Formula & Symmetry & Method & Effective hole mass for density of states calculations [m_e] \\
\hline
NbInBi$_2$O$_6$ & P2$_1$/c & ML-r²SCAN & 2.28 \\
CeMnAc$_2$O$_6$ & Fm$\bar{3}$m & ML-r2SCAN+U & 4.9 \\
Ag$_3$RbSe$_2$ & P$\bar{3}$m1 & ML-r2SCAN+rVV10 & 1.18 \\
MnIn$_3$V$_6$O$_{24}$ & P1 & ML-r2SCAN+U & 8.8 \\